Estimates for ideal, clean interfaces

Fe(110) on HfO2(001) (tetragonal zirconia structure) was studied in estimated r2SCAN+rVV10 (remark: this method failed a lab check: a work of adhesion's change between two substrates), where its ideal work of separation (W_sep) equals 1.8 J m-2. orthorhombic PtGe (001)/orthorhombic Bi2TeO6 (010) was studied in estimated r2SCAN+rVV10 (remark: this method failed a lab check: work of separation), where its separation work equals 1.5 J m-2.